Estimates, from a fitted model

# ML-estimated second-order elastic constant C12 [GPa]; ML-estimated melting point [K]; ML-estimated thermal conductivity κ [W/(m K)]; ML-estimated bulk modulus [GPa]; ML-estimated linear thermal expansion coefficient [10⁻⁶/K]
Ca4Mg2Ge3 = 20 1531 2.14 50.1 16.2
HoZrBO5 = 110 2045 3.11 170 6.9
Hf3Nb3Al2N4 = 130 2392 10.3 216 7.7
Zr3Mo2P4O22 = 53 1438 3.41 62 1.2
Ta0.5Pd0.5C0.996 = 180 2089 17.7 241 6.6
GeAl2 = 50 934 41.3 71 14.9
Cs5Re2F19 = 10 549 0.69 13.8 32.4
Fe3Ru = 130 1682 40.9 180 10.3
Re3N7 = 120 1463 39.9 171 5.2
CaIn4Ir2 = 76 1360 14.2 107 12.4
lithium hexafluoroiridate(IV) = 33 851 2.61 47.2 21.9
Tl3Xe = 23 556 8.9 25.4 32.1
Gd0.63Sm0.37 = 24 1367 6.3 36.6 12.4
Dy2EuO11Ti2Yb2 = 90 2347 2.57 158 7.5
Ni0.8Cu0.2 = 140 1521 139 175 13.4
Mn4Ni3 = 90 1379 29.8 110 13.6
manganese disilicide (P6_222) = 63 1546 10.6 159 11.2
KB5.64Al0.03 = 32 2063 38.7 125 9.8
Dy2C2O7 = 64 1522 2.13 119 11.5
Zn0.74Fe0.036Co0.144Mg0.08Al2O4 = 170 2041 7.7 211 6.8
P2_13 AgSe3Br = 17 545 0.400 19.9 24.2
Rb7Zn3Br13 = 7.8 747 0.67 11.9 36.2
GeRu3O7 = 190 1576 7.8 240 7.3
Ni3Ge0.96Sn0.04 = 140 1396 5.00 191 13.2
YCo2B2N = 140 1887 21.5 208 8.5
Zn0.74Fe0.18Mg0.08Al1.92Ga0.08O4 = 170 1998 7.3 211 6.5
Pr3Ni2 = 38 915 3.26 44.5 15.6
Mn3Al2(TiO4)3 = 130 1795 3.14 166 7.2
As7N3 = 33 788 6.8 36.6 17.6
IrAu = 210 1760 51 250 9.1
SrNi2B2N = 110 1702 31.0 153 11.0
Hf0.8Zr0.2 = 72 2168 22.6 103 6.1